Surrogate-model predictions for materials that may not exist.

* Bi(0001)/MgGa2O4(001) interface: ML-r2SCAN+rVV10 with HSE06 band edges Schottky barrier to the conduction band 1.64 eV
* Nb(110) on BN(110) (zinc blende structure): ML-r2SCAN+rVV10 with HSE06 band edges Schottky barrier to the conduction band 3.22 eV
* Ni(001)/Nb2O5(110) interface: ML-r2SCAN+rVV10 with HSE06 band edges Schottky barrier to the conduction band 0.97 eV
* TiN(001)/BeAl2O4(101) interface: ML-r2SCAN+rVV10 with HSE06 band edges Schottky barrier to the conduction band 3.65 eV
* CuPd(110)/BaWO4(101) interface: ML-r2SCAN+rVV10 with HSE06 band edges Schottky barrier to the conduction band 2.89 eV
* Ag(001) on InTaO4(−111) (wolframite structure): ML-r2SCAN+rVV10 with HSE06 band edges Schottky barrier to the conduction band 2.05 eV
* Ir(001)/MgF2(100) interface: ML-r2SCAN+rVV10 with HSE06 band edges Schottky barrier to the conduction band 3.59 eV
* Cu(001)/Sr-terminated SrSnO3(010) interface: ML-r2SCAN+rVV10 with HSE06 band edges Schottky barrier to the conduction band 0.47 eV
* TiN(001)/Nb2O5(110) interface: ML-r2SCAN+rVV10 with HSE06 band edges Schottky barrier to the conduction band 0.55 eV
* Rh(001)/ScN(001) interface: ML-r2SCAN+rVV10 with HSE06 band edges Schottky barrier to the conduction band 0.12 eV
* K(110)/LiTaO3(11−20) interface: ML-r2SCAN+rVV10 with HSE06 band edges Schottky barrier to the conduction band 0.32 eV
* Cu(001)/corundum-type Ga2O3(11−20) interface: ML-r2SCAN+rVV10 with HSE06 band edges Schottky barrier to the conduction band 0.77 eV